P21/c Bi2O3(010) on R-3m BaGeF6(01-12) was studied in ML-r2SCAN+rVV10 with HSE06 band edges, where its barrier height for holes going from Bi2O3 to BaGeF6 equals 4.53 eV.
Within ML-r2SCAN+rVV10 with HSE06 band edges, a SnS(100)/Li2S(110) heterostructure is found to have a barrier height for holes going from SnS to Li2S of 1.46 eV.
Within ML-r2SCAN+rVV10 with HSE06 band edges, a Zn2V2O7(111)/HfS2(0001) heterostructure is found to have a barrier height for holes going from Zn2V2O7 to HfS2 of -1.66 eV.
Within ML-r2SCAN+rVV10 with HSE06 band edges, a ZrSe2(0001)/Cu2HgSiTe4(103) heterostructure is found to have a barrier height for holes going from ZrSe2 to Cu2HgSiTe4 of -0.43 eV.